Estimates, from a fitted model

# ML-estimated enthalpy of formation from the elements [eV/atom]
Se3F2: -0.78
scandium(III) selenide (Sc2Se3): -1.91
Sn3Ir intermetallic: -0.30
Na2O3F: -1.43
palladium pernitride (PdN2): 0.36
dibromine pentoxide (Br2O5): 0.03
Zr0.9Ti0.1Al3 intermetallic: -0.51
C0.6Fe5.4N5.4 [I4/mmm]: -0.14
CeNBr: -2.06
(NH4)2MnCl4: -0.81
AlMn2 intermetallic: -0.20
BaCs3SN3O13: -1.37
Ba3Sr3Mo2N8 (barium strontium molybdenum nitride): -1.01
As2Pb0.57Ba0.43O6: -1.69
BeAs2 (beryllium arsenide): -0.25
Mg3Hf5 intermetallic: -0.02